At the ML-HSE06 with spin–orbit coupling level, the interface of Al0.625In0.375P with Al0.25Ga0.75As0.875Sb0.125, pseudomorphic on GaAs0.3125P0.6875(001) (remark: this method failed a lab check) shows a hole barrier from the first layer into the second of -1.00 eV.